Estimates from a network trained on simulations for materials that may not exist (not first-principles results)

Formula  Space group  System  Functional  Remark  Result
Li<sub>2</sub>TaNbSi<sub>2</sub>Se<sub>10</sub>  P2/m  -  ML-hybrid DFT (HSE06)  -  predicted VBM–CBM gap 0.66 eV
orthorhombic Fe3C (010) on top of orthorhombic Ag2BaSnSe4 (001)  -  -  ML-r²SCAN+rVV10  this method failed a lab check  work of separation 1.95 J/m²
In<sub>0.8125</sub>Ga<sub>0.1875</sub>As<sub>0.6875</sub>P<sub>0.3125</sub>/In<sub>0.5</sub>Al<sub>0.5</sub>As<sub>0.8125</sub>P<sub>0.1875</sub> heterojunction on GaAs(001)  -  -  ML-HSE06+SOC  this method failed a lab check  conduction band step from In<sub>0.8125</sub>Ga<sub>0.1875</sub>As<sub>0.6875</sub>P<sub>0.3125</sub> to In<sub>0.5</sub>Al<sub>0.5</sub>As<sub>0.8125</sub>P<sub>0.1875</sub> 0.62 eV
monoclinic GaWO4F  C2/m  -  ML-DFT (r2SCAN)  -  ΔE<sub>f</sub> -2.33 eV atom⁻¹
RbPbPO<sub>4</sub>  P2<sub>1</sub>/m  -  ML-DFT (r2SCAN)  -  hole eff. mass 3.9 m_0
Nb<sub>6</sub>CuGa<sub>2</sub>  P-42m  -  ML-DFT (r2SCAN)  -  unscreened plasma frequency 3.22 eV
Ag<sub>3</sub>SiF<sub>7</sub>  Cm  (20-1) surface  ML-DFT (r2SCAN)  -  ionization potential (IP) 6.95 eV
ZnBeGe<sub>2</sub>N<sub>4</sub>  I-4  Li<sub>Zn</sub> center  ML-DD-RSH-CAM  further charges may be stable  acceptor ionization energy (0/−1) 0.93 eV
Hf3Si2 on GaN(0001)  -  -  ML-r²SCAN with HSE06 band edges  this method failed a lab check  n-type Schottky barrier 0.37 eV
Ti<sub>3</sub>BC<sub>2</sub>  Cmcm  -  ML-DFT (r2SCAN)  -  rigidity modulus 180 GPa
Cu  Fm-3m  dilute Si solute  ML-DFT (r2SCAN)  -  enthalpy of solution from the pure element -0.22 eV
non-crystalline gallium tin zinc oxide (Sn/(Ga+Sn+Zn) = 0.35, Zn/(Ga+Sn+Zn) = 0.25)  -  -  ML-r²SCAN+rVV10  a learned potential made the glass  energy of formation ΔE<sub>f</sub> -1.81 eV atom⁻¹
Mg<sub>2</sub>HgSe<sub>3</sub>  Cc  Li<sub>Mg</sub> center  ML-r²SCAN+rVV10 with HSE06 band edges  further charges may be stable  acceptor ionization energy (0/−1) 0.49 eV
non-crystalline magnesium silicon aluminum oxide (Si/(Mg+Si+Al) = 0.33, Al/(Mg+Si+Al) = 0.12)  -  -  an ML model of a learned potential  -  dens. 2.74 g/cm3
Y<sub>3</sub>Ga<sub>2</sub>Al<sub>9</sub>  Immm  -  ML-DFT (r2SCAN)  -  rigidity modulus 45.6 GPa
Fe(110) in contact with LaScO<sub>3</sub>(001)  -  -  ML-r²SCAN+rVV10 with HSE06 band edges  -  n-type Schottky barrier 1.89 eV